At the ML-r²SCAN with HSE06 band edges level, a Pr(La) center in monoclinic La₂Zr₂O₇ (C2/m) (in the growth regime where the defect forms most readily) (remark: further charges may be stable) shows a defect formation energy E^f for a mid-gap Fermi level of 0.15 eV.
According to ML-r²SCAN+rVV10, amorphous 65Y₂O₃-35Ta₂O₅ (mol%) (remark: a learned potential made the glass) has an energy of formation from the elements of -3.60 eV per atom.
At the ML-r²SCAN level, the (101) surface of YSc4Rh5 (P4/mmm) shows an electron work function of 3.41 eV.
According to ML-r²SCAN, a V(Ni)[0] center in orthorhombic Ni₃Si₂ (Pnma) (Ni-rich limit) has an energy of formation of 1.37 eV.
At the ML-DD-RSH-CAM level, a Vac(S) center in monoclinic BaVS₃ (Pc) (remark: further charges may be stable) shows a donor level (1+/0) above Ev of 1.51 eV.
At the ML-r²SCAN level, the a-ZrO₂–Cr₃Zr interface, interfacial oxygen 4.5 nm⁻² (remark: a learned potential made the glass) shows a W_sep (unrelaxed) of 3.57 J m⁻².
According to ML-r²SCAN+U, monoclinic Fe(OH)Cl (P2₁/c) has an E_f of -1.28 eV per atom.
According to ML-r²SCAN+rVV10, amorphous Sb56Se16Te10Ga18 (remark: a learned potential made the glass) has an energy of formation from the elements of -0.08 eV per atom.
According to ML-r²SCAN+rVV10 with HSE06 band edges, the cubic GaSb (110)/orthorhombic Si₂N₂O (010) heterojunction, lattice match 2 has a valence band discontinuity ΔEv (positive if higher in the film) of 2.29 eV.
At the ML-HSE06 on a learned potential's paths level, O vacancy (V(O)) diffusion in orthorhombic SrTa₂O₆ (C222₁) (ion charge: -2, path: the easiest) shows a migration energy ΔEm of 0.91 eV.
At the ML-r²SCAN+rVV10 with HSE06 band edges level, a Br(Se) center in trigonal SnSe₂ (P-3m1) (in the growth regime where the defect forms most readily) (remark: further charges may be stable) shows a defect formation energy E^f for a mid-gap Fermi level of -0.02 eV.
At the ML-r²SCAN+rVV10 with HSE06 band edges level, the trigonal Cs₂PtC₂ (10-10)/orthorhombic LaYO₃ (001) heterojunction, lattice match 2 shows a valence band discontinuity ΔEv (positive if higher in the film) of 2.63 eV.